{"compound": "EuMg2Co7RuAu4", "space_group": "I4/mmm", "method": "ML-DFT-r2SCAN", "formation energy from the elements [eV per atom]": -0.1}